Surrogate-model predictions

Q: What does surrogate HSE06 give for the 1NN complex of Nb occupying one Hf site with Nb occupying one Hf site in monoclinic HfO2 (remark: shallow levels aren't counted)?
A: The distance of the +2/+1 level below the conduction band is 2.18 eV.

Q: What does surrogate HSE06 give for one O atom in place of a host N atom next to one Nb atom in place of a host Si atom in beta-Si3N4 (space group P63/m) (remark: shallow levels aren't counted)?
A: The ε(0/-1) measured down from the conduction band edge is 1.75 eV.

Task: estimate the ML-HSE06 result for Sb on the Ga sublattice immediately neighbouring Si at a site normally held by Ga in wurtzite GaN (remark: shallow levels aren't counted).
Answer: +3/+2 transition level relative to the CBM (downward) 0.32 eV

Q: What does ML-estimated HSE06 give for Li on Al's site next to Sc on Al's site in alpha-Al2O3 (remark: shallow levels aren't counted)?
A: The E_C − ε(+1/0) is 7.38 eV.